Crystal	Space group	Functional	Onset of direct absorption at 10 per μm [eV]
SrCa2H3S4I2	C2/m	ML-r2SCAN+rVV10 shifted to the HSE06 gap	4.95
BaPCo4O7	P-1	ML-r2SCAN+U shifted to the HSE06 gap	4.03
TbYbTa3Nb3O18	P3	ML-r2SCAN+rVV10 shifted to the HSE06 gap	5.49
ZnTi(BO3)2	P21/c	ML-r2SCAN shifted to the HSE06 gap	4.74